* CoGe4IrRh8 in I-4m2, #119: ML-DFT (r2SCAN) modulus of rigidity 85 GPa